Estimates for ideal, clean interfaces

SrNb$_{4}$O$_{6}$(001) grown on LaCuO$_{2}$(01$\bar{1}$2) by ML-estimated r2SCAN+rVV10 (remark: this method failed a lab check: work of separation) -> ideal work of separation 1.02 J m-2